Predictions of a model fitted to DFT for real and hypothetical materials:

ML-r²SCANh predicts that Sr6TbAl(BO3)6 (space group R-3, No. 148) (remark: without LO-TO splitting) has a highest optical phonon frequency at Γ of 1350 cm-1.
ML-DFT (r2SCAN) gives Zr6Pd7Al16 (space group Fm-3m) (remark: without LO-TO splitting) a highest optical phonon frequency at Γ of 386 cm-1.
ML-r²SCAN+rVV10 gives Sr2SnSiAs4 (space group I-4, No. 82) (remark: without LO-TO splitting) a highest optical phonon frequency at Γ of 370 cm-1.
ML-DFT (r2SCAN) predicts that Li4Sn2Si3O12 (space group R-3c, No. 167) (remark: without LO-TO splitting) has a highest optical phonon frequency at Γ of 1076 cm-1.
ML-r²SCANh gives Li2Mg6Ti16O39 (space group C2/m, No. 12) (remark: without LO-TO splitting) a highest optical phonon frequency at Γ of 873 cm-1.
ML-HSEsol gives SrPb4O5 (space group P4/n) (remark: without LO-TO splitting) a highest optical phonon frequency at Γ of 560 cm-1.
ML-DFT (r2SCAN) predicts that Na4LiOsO6 (space group C2/m, No. 12) (remark: without LO-TO splitting) has a highest optical phonon frequency at Γ of 756 cm-1.
ML-DFT (r2SCAN) gives Sr2AgF7 (space group P21/c) (remark: without LO-TO splitting) a highest optical phonon frequency at Γ of 498 cm-1.
ML-DFT (r2SCAN) predicts that BiAuO3 (space group P21/m, No. 11) (remark: without LO-TO splitting) has a highest optical phonon frequency at Γ of 639 cm-1.
ML-hybrid DFT (HSE06) gives Sm2ZnZrO6 (space group P21/c) (remark: without LO-TO splitting) a highest optical phonon frequency at Γ of 672 cm-1.
ML-r²SCAN+rVV10 predicts that Ba3U2VS9 (space group P-3m1, No. 164) (remark: without LO-TO splitting) has a highest optical phonon frequency at Γ of 396 cm-1.
ML-DFT (r2SCAN) gives ScCo2Zn (space group Fm-3m, No. 225) (remark: without LO-TO splitting) a highest optical phonon frequency at Γ of 276 cm-1.
ML-DFT (r2SCAN) gives Ba2InUS6 (space group P222, No. 16) (remark: without LO-TO splitting) a highest optical phonon frequency at Γ of 378 cm-1.
ML-r²SCAN+U predicts that SiV3O8 (space group P1) (remark: without LO-TO splitting) has a highest optical phonon frequency at Γ of 952 cm-1.
ML-DFT (r2SCAN) predicts that SiO(SO3) (space group Pnma) (remark: without LO-TO splitting) has a highest optical phonon frequency at Γ of 1290 cm-1.
ML-DFT (r2SCAN) predicts that Sc5Nb2Cr3Au10S20 (space group C2) (remark: without LO-TO splitting) has a highest optical phonon frequency at Γ of 411 cm-1.
ML-DFT (r2SCAN) gives Tl2FrRhF6 (space group Fm-3m) (remark: without LO-TO splitting) a highest optical phonon frequency at Γ of 552 cm-1.
ML-DFT (r2SCAN) predicts that BiGaO3 (space group R3c, No. 161) (remark: without LO-TO splitting) has a highest optical phonon frequency at Γ of 683 cm-1.
ML-DFT (r2SCAN) gives Sr3CaIrO6 (space group R-3c, No. 167) (remark: without LO-TO splitting) a highest optical phonon frequency at Γ of 612 cm-1.
ML-hybrid DFT (HSE06) predicts that lanthanum orthoniobate (LaNbO4) (space group C2/c, No. 15) (remark: without LO-TO splitting) has a highest optical phonon frequency at Γ of 822 cm-1.
ML-r²SCAN+rVV10 predicts that MgInGaSe4 (space group I-4) (remark: without LO-TO splitting) has a highest optical phonon frequency at Γ of 292 cm-1.
ML-DFT (r2SCAN) predicts that ordered Ca0.2Sr0.8O (space group Cmmm, No. 65) (remark: without LO-TO splitting) has a highest optical phonon frequency at Γ of 447 cm-1.
ML-r²SCAN+rVV10 predicts that ordered In0.8Al0.2Sb (space group P-1, No. 2) (remark: without LO-TO splitting) has a highest optical phonon frequency at Γ of 303 cm-1.
ML-DFT (r2SCAN) gives magnesium orthovanadate (Mg3V2O8) (space group Cmce, No. 64) (remark: without LO-TO splitting) a highest optical phonon frequency at Γ of 925 cm-1.
ML-DFT (r2SCAN) gives Sr(BBr4)3 (space group P63/m) (remark: without LO-TO splitting) a highest optical phonon frequency at Γ of 670 cm-1.
ML-DFT (r2SCAN) predicts that VIrGe (space group F-43m, No. 216) (remark: without LO-TO splitting) has a highest optical phonon frequency at Γ of 249 cm-1.
ML-DFT (r2SCAN) gives Al3Ga4Rh2Br3Cl6O18 (space group P-1, No. 2) (remark: without LO-TO splitting) a highest optical phonon frequency at Γ of 916 cm-1.
ML-DFT (r2SCAN) predicts that Y2Mn2MoS8 (space group P63/mmc, No. 194) (remark: without LO-TO splitting) has a highest optical phonon frequency at Γ of 391 cm-1.
ML-r²SCAN+rVV10 predicts that AgCd2InSe4 (space group I-42m, No. 121) (remark: without LO-TO splitting) has a highest optical phonon frequency at Γ of 207 cm-1.
ML-DFT (PBEsol) predicts that ScN3 (space group P-1, No. 2) (remark: without LO-TO splitting) has a highest optical phonon frequency at Γ of 1845 cm-1.
ML-DFT (r2SCAN) gives Sn2P2In6 (space group P21/c, No. 14) (remark: without LO-TO splitting) a highest optical phonon frequency at Γ of 272 cm-1.
ML-r²SCAN+rVV10 predicts that AgGa4InTe8 (space group P-42m) (remark: without LO-TO splitting) has a highest optical phonon frequency at Γ of 229 cm-1.